At the ML-r²SCAN with HSE06 band edges level, Hf2Ga on InP(001) (remark: this method failed a lab check) shows an n-type Schottky barrier of 0.32 eV. According to ML-r²SCAN with HSE06 band edges, the 3C-SiC(110)–Fe₅Si₃ interface (remark: this method failed a lab check) has an n-type Schottky barrier of 0.47 eV. At the ML-r²SCAN with HSE06 band edges level, the H-terminated diamond(110)–MoN interface (remark: this method failed a lab check) shows an n-type Schottky barrier of 4.91 eV. According to ML-r²SCAN with HSE06 band edges, the GaN(101̄0)–PdCoO₂ interface (remark: this method failed a lab check) has an n-type Schottky barrier of 1.43 eV. At the ML-r²SCAN with HSE06 band edges level, the InAlP₂(001)–RhO₂ interface (remark: this method failed a lab check) shows an n-type Schottky barrier of 1.68 eV. According to ML-r²SCAN with HSE06 band edges, the α-Ga₂O₃(0001)–OsO₂ interface (remark: this method failed a lab check) has an n-type Schottky barrier of 2.40 eV. At the ML-r²SCAN with HSE06 band edges level, ScGe on GaN(10-10) (remark: this method failed a lab check) shows an n-type Schottky barrier of 0.88 eV. At the ML-r²SCAN with HSE06 band edges level, the SiGe(100)–Zr₅Si₃ interface (remark: this method failed a lab check) shows an n-type Schottky barrier of 0.50 eV. According to ML-r²SCAN with HSE06 band edges, Ti2Ga3 on AlGaAs2(110) (remark: this method failed a lab check) has an n-type Schottky barrier of 0.77 eV. According to ML-r²SCAN with HSE06 band edges, Pt2Ge on AlN(000-1) (remark: this method failed a lab check) has an n-type Schottky barrier of 3.06 eV. At the ML-r²SCAN with HSE06 band edges level, the O-terminated diamond(111)–Nb₂Se₃ interface (remark: this method failed a lab check) shows an n-type Schottky barrier of 3.30 eV. According to ML-r²SCAN with HSE06 band edges, HfRh3 on In2AsP(001) (remark: this method failed a lab check) has an n-type Schottky barrier of 0.04 eV. According to ML-r²SCAN with HSE06 band edges, WN on 3C-SiC(110) (remark: this method failed a lab check) has an n-type Schottky barrier of 0.24 eV. At the ML-r²SCAN with HSE06 band edges level, the AlGaN₂(0001)–Sc₃Si₅ interface (remark: this method failed a lab check) shows an n-type Schottky barrier of 1.63 eV. According to ML-r²SCAN with HSE06 band edges, Pd2Ga on InGaP2(001) (remark: this method failed a lab check) has an n-type Schottky barrier of 0.97 eV. According to ML-r²SCAN with HSE06 band edges, NiAs on Ga2AsSb(001) (remark: this method failed a lab check) has an n-type Schottky barrier of 0.21 eV. According to ML-r²SCAN with HSE06 band edges, the β-Ga₂O₃(2̄01)–TiPt₈ interface (remark: this method failed a lab check) has an n-type Schottky barrier of 0.45 eV. At the ML-r²SCAN with HSE06 band edges level, the O-terminated diamond(111)–Zr₂Rh interface (remark: this method failed a lab check) shows an n-type Schottky barrier of 3.76 eV. According to ML-r²SCAN with HSE06 band edges, the O-terminated diamond(100)–ScSe interface (remark: this method failed a lab check) has an n-type Schottky barrier of 3.41 eV. At the ML-r²SCAN with HSE06 band edges level, the ZnO(0001̄)–ScB₂ interface (remark: this method failed a lab check) shows an n-type Schottky barrier of -0.11 eV. According to ML-r²SCAN with HSE06 band edges, the ZnO(101̄0)–TaGe₂ interface (remark: this method failed a lab check) has an n-type Schottky barrier of -0.12 eV. At the ML-r²SCAN with HSE06 band edges level, Lu5Si3 on Si(111), with segregated Sn (remark: this method failed a lab check) shows an n-type Schottky barrier of 0.26 eV. At the ML-r²SCAN with HSE06 band edges level, the AlGaN₂(0001̄)–Hf₅Ga₃ interface (remark: this method failed a lab check) shows an n-type Schottky barrier of 1.74 eV. According to ML-r²SCAN with HSE06 band edges, Yb on diamond(111) (remark: this method failed a lab check) has an n-type Schottky barrier of 4.05 eV. At the ML-r²SCAN with HSE06 band edges level, the Si(100)–TaNi₂Ga interface, with segregated As (remark: this method failed a lab check) shows an n-type Schottky barrier of 0.36 eV. According to ML-r²SCAN with HSE06 band edges, the β-Ga₂O₃(001)–IrGa interface (remark: this method failed a lab check) has an n-type Schottky barrier of 0.78 eV. At the ML-r²SCAN with HSE06 band edges level, the InP(110)–NbIr interface (remark: this method failed a lab check) shows an n-type Schottky barrier of 0.29 eV. At the ML-r²SCAN with HSE06 band edges level, TiGa3 on SiGe(001) (remark: this method failed a lab check) shows an n-type Schottky barrier of 0.57 eV. According to ML-r²SCAN with HSE06 band edges, the InAlAs₂(001)–YGa₆ interface (remark: this method failed a lab check) has an n-type Schottky barrier of 0.30 eV. At the ML-r²SCAN with HSE06 band edges level, the Ge(100)–VIr interface (remark: this method failed a lab check) shows an n-type Schottky barrier of 0.57 eV. At the ML-r²SCAN with HSE06 band edges level, the β-Ga₂O₃(2̄01)–Y₃Si₅ interface (remark: this method failed a lab check) shows an n-type Schottky barrier of -0.30 eV. According to ML-r²SCAN with HSE06 band edges, the AlGaN₂(0001̄)–NbCr₂ interface (remark: this method failed a lab check) has an n-type Schottky barrier of 1.50 eV.